* triclinic Au₃Mg₂SbS₆ (space group P-1, triclinic): ML-r2SCAN meta-GGA bulk modulus B 37.5 GPa
* tetragonal LaHfNi₂ intermetallic (space group P4/mmm, tetragonal): ML-DFT (PBEsol) bulk modulus B 102 GPa